## amorphous Ge20Te41S33Se6
ML-DFT-r2SCAN results
remark: a learned potential made the glass
static dielectric constant: 14.0

## amorphous (La2O3)0.42(Nb2O5)0.32(Ta2O5)0.26
ML-DFT-r2SCAN results
remark: a learned potential made the glass
static dielectric constant: 21.3